Approximate values from a learned model for materials that may not exist (not first-principles results):

With ML-r2SCAN+rVV10, we obtain for Si3As4 (R-3) (300 K) a κ_L (isotopically pure) of 15.9 W m⁻¹ K⁻¹. Calculations on Pd5Cu3 (C2/m) with ML-r2SCAN yield a ΔH_f of -0.08 eV atom⁻¹.